Surrogate-model predictions

## I4/mmm OsAl2(001) on Pnma GaO2H(100)
estimated r2SCAN+rVV10 results
work of separation W$_{sep}$: 1.8 J/m^2

## AlWO$_4$(20$\bar{1}$) deposited on InN(11$\bar{2}$0)
estimated r2SCAN+rVV10 results
work of separation W$_{sep}$: 0.88 J/m^2

## NiSb(0001) deposited on SrGa$_2$Te$_4$(110)
estimated r2SCAN+rVV10 results
remark: this method failed a lab check: work of separation
work of separation W$_{sep}$: 1.82 J/m^2

## Cu$_3$Al(001) deposited on YSe(100)
estimated r2SCAN+rVV10 results
work of separation W$_{sep}$: 1.91 J/m^2

## TaNi$_3$(010) deposited on ScTe(10$\bar{1}$0)
estimated r2SCAN+rVV10 results
work of separation W$_{sep}$: 2.26 J/m^2

## Th(100) deposited on tetragonal BaTiO$_3$(100)
estimated r2SCAN+rVV10 results
remark: this method failed a lab check: work of separation
work of separation W$_{sep}$: 2.27 J/m^2

## orthorhombic zinc silicon nitride (100) covered by tetragonal potassium tetrachloroplatinate (111)
estimated r2SCAN+rVV10 results
work of separation W$_{sep}$: 0.75 J/m^2

## P63/mmc GaS(0001) on F-43m SiC(111)A
estimated r2SCAN+rVV10 results
work of separation W$_{sep}$: 0.71 J/m^2

## Pt(111) deposited on Bi$_2$Ru$_2$O$_7$(100)
estimated r2SCAN+rVV10 results
work of separation W$_{sep}$: 1.72 J/m^2

## BaAg$_2$(011) deposited on Na(111)
estimated r2SCAN+rVV10 results
work of separation W$_{sep}$: 0.62 J/m^2

## AgGaSe$_2$(101) deposited on Ba$_3$P$_4$(110)
estimated r2SCAN+rVV10 results
work of separation W$_{sep}$: 0.83 J/m^2

## SrTl(111) deposited on Co$_2$MnSi(111)
estimated r2SCAN+rVV10 results
work of separation W$_{sep}$: 2.48 J/m^2

## VB(010) deposited on ErMg(110)
estimated r2SCAN+rVV10 results
work of separation W$_{sep}$: 3.5 J/m^2

## Im-3m Li(110) on Pbca HfO2(010)
estimated r2SCAN+rVV10 results
remark: this method failed a lab check: work of separation
work of separation W$_{sep}$: 1.9 J/m^2

## TiAlN$_2$(110) [rock salt (100)] deposited on Pt$_2$Si(100)
estimated r2SCAN+rVV10 results
work of separation W$_{sep}$: 2.04 J/m^2

## YbIn(110) deposited on TaN(10$\bar{1}$1) (P$\bar{6}$m2)
estimated r2SCAN+rVV10 results
work of separation W$_{sep}$: 2.87 J/m^2